Estimates for ideal, clean interfaces

ML-predicted r2SCAN+rVV10 predicts that I4/mmm TiGa3(101) on P42/mnm MgF2(100) (remark: this method failed a lab check: work of separation) has a work of interfacial separation of 0.62 J m⁻².
ML-predicted r2SCAN+rVV10 gives R-3m RbTmO2(0001) on Immm Li2PdO2(011) a work of interfacial separation of 0.37 J m⁻².
ML-predicted r2SCAN+rVV10 predicts that the cubic TiRe(100)/SiC(110) (F-43m) interface (remark: this method failed a lab check: work of separation) has a work of interfacial separation of 5.1 J m⁻².
ML-predicted r2SCAN+rVV10 gives the monoclinic InTaO₄(110)/rhombohedral LaAlO₃(10-14) interface a work of interfacial separation of 2.23 J m⁻².
ML-predicted r2SCAN+rVV10 gives Ag(111) on SnO2(101) (rutile structure) (remark: this method failed a lab check: a work of adhesion's change between two substrates) a work of separation (WoS) of 1.29 J m⁻².
ML-predicted r2SCAN+rVV10 predicts that the orthorhombic ZrGeTe₄(010)/orthorhombic InS(010) interface has a work of interfacial separation of 0.28 J m⁻².
ML-predicted r2SCAN+rVV10 predicts that the trigonal Ta₂N(10-10)/orthorhombic PbO(100) interface (remark: this method failed a lab check: work of separation) has a work of interfacial separation of 1.67 J m⁻².
ML-predicted r2SCAN+rVV10 gives the cubic Fe₃Al(111)/hexagonal CdS(0001)B interface (remark: this method failed a lab check: work of separation) a work of interfacial separation of 2.18 J m⁻².
ML-predicted r2SCAN+rVV10 predicts that the rhombohedral SrSn₂As₂(0001)/cubic Cr(110) interface has a work of interfacial separation of 1.51 J m⁻².
ML-predicted r2SCAN+rVV10 predicts that the cubic ZrRh₃(110)/tetragonal MnF₂(100) interface (remark: this method failed a lab check: work of separation) has a work of interfacial separation of 1.57 J m⁻².
ML-predicted r2SCAN+rVV10 predicts that the tetragonal Sn(101)/monoclinic Bi₂O₃(010) interface (remark: this method failed a lab check: work of separation) has a work of interfacial separation of 0.55 J m⁻².
ML-predicted r2SCAN+rVV10 predicts that the cubic CoS₂(100)/cubic Ba₃SnO(110) interface has a work of interfacial separation of 1.41 J m⁻².
ML-predicted r2SCAN+rVV10 gives the tetragonal BaTiO₃(110)/rhombohedral CuAlO₂(01-12) interface a work of interfacial separation of 0.89 J m⁻².
ML-predicted r2SCAN+rVV10 predicts that Sr(001) on TiSi2(111) (C54 structure) (remark: this method has passed no lab check, and failed one on pairs that react) has a work of separation (WoS) of 1.57 J m⁻².
ML-predicted r2SCAN+rVV10 predicts that the tetragonal ZnIn₂Te₄(100)/cubic PbF₂(110) interface has a work of interfacial separation of 0.23 J m⁻².
ML-predicted r2SCAN+rVV10 gives Pna21 BiInO3(100) on P-4m2 AlInAs2(100) [zincblende (110)] a work of interfacial separation of 1.98 J m⁻².
ML-predicted r2SCAN+rVV10 gives the trigonal Te(10-10)/trigonal HfS₂(0001) interface a work of interfacial separation of 0.23 J m⁻².
ML-predicted r2SCAN+rVV10 predicts that the cubic Mo(110)/monoclinic Lu₂SiO₅(20-1) interface (remark: this method failed a lab check: work of separation) has a work of interfacial separation of 1.77 J m⁻².
ML-predicted r2SCAN+rVV10 predicts that the cubic CoAl(110)/orthorhombic LaGaO₃(100) interface (remark: this method failed a lab check: work of separation) has a work of interfacial separation of 1.49 J m⁻².
ML-predicted r2SCAN+rVV10 gives the cubic Pt(111)/orthorhombic BaMgF₄(010) interface (remark: this method failed a lab check: work of separation) a work of interfacial separation of 0.52 J m⁻².
ML-predicted r2SCAN+rVV10 gives the cubic Li(111)/cubic TiC(100) interface a work of interfacial separation of 1.79 J m⁻².
ML-predicted r2SCAN+rVV10 gives the tetragonal Nb₅Ge₃(211)/cubic Ta(110) interface a work of interfacial separation of 4.14 J m⁻².
ML-predicted r2SCAN+rVV10 predicts that Im-3m Na(110) on Fd-3m PrMg2(100) has a work of interfacial separation of 0.86 J m⁻².
ML-predicted r2SCAN+rVV10 gives the monoclinic HfSe₃(001)/cubic HoAuSn(110) interface a work of interfacial separation of 1.34 J m⁻².
ML-predicted r2SCAN+rVV10 gives the tetragonal TiAl₃(112)/cubic Ta(110) interface a work of interfacial separation of 4.02 J m⁻².
ML-predicted r2SCAN+rVV10 gives P63/mmc Hf(0001) on Pm-3m NiAl(110) a work of interfacial separation of 3.96 J m⁻².
ML-predicted r2SCAN+rVV10 predicts that the monoclinic TaTe₂(20-1)/tetragonal Nb₅Si₃(110) interface has a work of interfacial separation of 1.89 J m⁻².
ML-predicted r2SCAN+rVV10 predicts that the orthorhombic Gd₃NbO₇(010)/cubic SrTe(100) interface has a work of interfacial separation of 0.53 J m⁻².
ML-predicted r2SCAN+rVV10 gives the hexagonal ZrNi₃(0001)/hexagonal ScB₂(0001) interface a work of interfacial separation of 5.72 J m⁻².
ML-predicted r2SCAN+rVV10 predicts that the cubic Ac(100)/monoclinic MoO₂(010) interface has a work of interfacial separation of 2.76 J m⁻².
ML-predicted r2SCAN+rVV10 gives Sr(111) on Nb-terminated aluminium diboride-type NbB₂(0001) (remark: this method has passed no lab check, and failed one on pairs that react) a work of separation (WoS) of 1.9 J m⁻².
ML-predicted r2SCAN+rVV10 gives the orthorhombic Ir₂Si(001)/orthorhombic ZrGe₂(001) interface a work of interfacial separation of 3.36 J m⁻².